Output of a DFT surrogate:

compound  theory  estimated first layer's gap [eV]
junction between In₀.₁₂₅Al₀.₈₇₅P₀.₆₈₇₅Sb₀.₃₁₂₅ and Si₀.₁₅₆₂₅Ge₀.₇₅Sn₀.₀₉₃₇₅, coherently strained to (110)-oriented Ge  ML-HSE06 + spin-orbit coupling  1.4
junction between ZnSe₁₋ₓTeₓ (x = 0.0625) and HgₓZn₁₋ₓSe (x = 0.125), coherently strained to (001)-oriented Zn₀.₈₇₅Cd₀.₁₂₅Se  ML-HSE06 + spin-orbit coupling  2.2
In0.3125Ga0.6875As/In0.5625Al0.4375P on GaAs(001)  ML-HSE06 + spin-orbit coupling  0.9
junction between AlAs₁₋ₓSbₓ (x = 0.1875) and Al₀.₆₂₅Ga₀.₃₇₅As₀.₇₅Sb₀.₂₅, coherently strained to (001)-oriented InP  ML-HSE06 + spin-orbit coupling  1.5
junction between In₀.₇₅Ga₀.₂₅As₀.₁₈₇₅P₀.₈₁₂₅ and AlₓGa₁₋ₓAs (x = 0.125), coherently strained to (001)-oriented InP  ML-HSE06 + spin-orbit coupling  1.2
junction between GaAs₁₋ₓSbₓ (x = 0.3125) and ZnS₁₋ₓSeₓ (x = 0.875), coherently strained to (001)-oriented GaAs  ML-HSE06 + spin-orbit coupling  0.9
junction between CdSe and InₓGa₁₋ₓSb (x = 0.375), coherently strained to (110)-oriented GaSb  ML-HSE06 + spin-orbit coupling  1.4
junction between AlAs and ZnₓMg₁₋ₓSe (x = 0.875), coherently strained to (110)-oriented Si₀.₅Ge₀.₅  ML-HSE06 + spin-orbit coupling  1.7
junction between Zn₀.₄₃₇₅Mg₀.₅₆₂₅Se₀.₃₁₂₅Te₀.₆₈₇₅ and InAs₀.₂₅P₀.₄₃₇₅Sb₀.₃₁₂₅, coherently strained to (001)-oriented InAs₀.₁₈₇₅P₀.₅Sb₀.₃₁₂₅  ML-HSE06 + spin-orbit coupling  2.3
junction between Zn₀.₄₃₇₅Cd₀.₃₁₂₅Mg₀.₂₅S₀.₁₂₅Te₀.₈₇₅ and In₀.₆₂₅Al₀.₃₇₅As₀.₅₆₂₅Sb₀.₄₃₇₅, coherently strained to (001)-oriented GaSb  ML-HSE06 + spin-orbit coupling  1.8
junction between In₀.₅₆₂₅Al₀.₂₅Ga₀.₁₈₇₅As and InSb, coherently strained to (001)-oriented GaSb  ML-HSE06 + spin-orbit coupling  0.53
In0.5Al0.5As0.0625P0.9375/Al0.6875Ga0.3125As on GaAs(001)  ML-HSE06 + spin-orbit coupling  2.2
GaAs0.875P0.125/AlAs0.875Sb0.125 on In0.25Ga0.75As(001)  ML-HSE06 + spin-orbit coupling  1.1
junction between GaAs and InₓAl₁₋ₓP (x = 0.5625), coherently strained to (110)-oriented Ge  ML-HSE06 + spin-orbit coupling  1.3
junction between GaSb and InₓGa₁₋ₓAs (x = 0.625), coherently strained to (110)-oriented GaAs  ML-HSE06 + spin-orbit coupling  0.35
junction between Si₁₋ₓGeₓ (x = 0.53125) and Si₁₋ₓGeₓ (x = 0.3125), coherently strained to (110)-oriented Si  ML-HSE06 + spin-orbit coupling  0.6
junction between In₀.₀₆₂₅Al₀.₉₃₇₅As₀.₃₁₂₅Sb₀.₆₈₇₅ and In₀.₆₈₇₅Ga₀.₃₁₂₅As₀.₈₇₅Sb₀.₁₂₅, coherently strained to (001)-oriented In₀.₅₆₂₅Ga₀.₄₃₇₅As  ML-HSE06 + spin-orbit coupling  1.3
junction between In₀.₁₈₇₅Al₀.₆₈₇₅Ga₀.₁₂₅N and AlₓGa₁₋ₓN (x = 0.6875), coherently strained to (0001)-oriented Al₀.₈₁₂₅Ga₀.₁₈₇₅N  ML-HSE06 + spin-orbit coupling  3.6
Si0.75Ge0.25/Si0.875Sn0.125 on Si0.75Ge0.25(110)  ML-HSE06 + spin-orbit coupling  1.0
junction between HgₓCd₁₋ₓS (x = 0.125) and InₓAl₁₋ₓP (x = 0.25), coherently strained to (001)-oriented GaAs  ML-HSE06 + spin-orbit coupling  1.8
Mg0.0625Zn0.9375O/GaN on Al0.5Ga0.5N(10−10)  ML-HSE06 + spin-orbit coupling  2.6
junction between Si₁₋ₓGeₓ (x = 0.1875) and MgSe, coherently strained to (001)-oriented Si  ML-HSE06 + spin-orbit coupling  1.1
junction between InₓGa₁₋ₓP (x = 0.375) and AlₓGa₁₋ₓAs (x = 0.375), coherently strained to (001)-oriented GaAs  ML-HSE06 + spin-orbit coupling  2.0
junction between MgₓZn₁₋ₓO (x = 0.25) and InₓAl₁₋ₓN (x = 0.0625), coherently strained to (0001)-oriented GaN  ML-HSE06 + spin-orbit coupling  3.0
junction between In₀.₀₆₂₅Al₀.₇₅Ga₀.₁₈₇₅N and AlₓGa₁₋ₓN (x = 0.3125), coherently strained to (0001)-oriented GaN  ML-HSE06 + spin-orbit coupling  4.4
junction between In₀.₈₁₂₅Ga₀.₁₈₇₅As₀.₈₇₅P₀.₁₂₅ and GaAs₁₋ₓSbₓ (x = 0.5), coherently strained to (001)-oriented GaP₀.₃₁₂₅Sb₀.₆₈₇₅  ML-HSE06 + spin-orbit coupling  0.54
CdTe/CdSe0.0625Te0.9375 on MgTe(001)  ML-HSE06 + spin-orbit coupling  1.3
junction between Ge and Si₁₋ₓGeₓ (x = 0.84375), coherently strained to (110)-oriented Ge  ML-HSE06 + spin-orbit coupling  0.7
junction between In₀.₁₂₅Ga₀.₈₇₅As₀.₆₈₇₅P₀.₃₁₂₅ and MgS₁₋ₓSeₓ (x = 0.625), coherently strained to (001)-oriented GaAs  ML-HSE06 + spin-orbit coupling  1.4
junction between ZnTe and GaP₁₋ₓSbₓ (x = 0.9375), coherently strained to (001)-oriented GaSb  ML-HSE06 + spin-orbit coupling  1.9
junction between CdₓMg₁₋ₓTe (x = 0.25) and Hg₀.₃₇₅Cd₀.₆₂₅S₀.₃₁₂₅Te₀.₆₈₇₅, coherently strained to (001)-oriented CdTe  ML-HSE06 + spin-orbit coupling  2.5
AlAs0.5Sb0.5/In0.25Al0.75As on In0.875Ga0.125As(001)  ML-HSE06 + spin-orbit coupling  1.4